Q: What does ML-DFT-HSE06 give for a Ge-for-As substitution (Ge_{As}) in CaAs (space group P-62m) (remark: further charges may be stable)?
A: The transition level below conduction band (+1/0) is 0.32 eV.

Task: estimate the ML-r2SCAN+rVV10 with HSE06 band edges result for a Sn-for-In substitution (Sn_{In}) in AlInAg2Te4 (space group I-4) (remark: further charges may be stable).
Answer: transition level below conduction band (+1/0) 0.60 eV

Q: What does ML-r2SCAN+rVV10 with HSE06 band edges give for H in an interstitial position (H_{i}) in In5AgSe8 (space group P-42m) (remark: further charges may be stable)?
A: The transition level below conduction band (+1/0) is 0.01 eV.

Task: estimate the ML-DFT-HSE06 result for a Mg-for-Ag substitution (Mg_{Ag}) in SnHgAg2Se3S (space group Cm) (remark: further charges may be stable).
Answer: transition level below conduction band (+1/0) 0.02 eV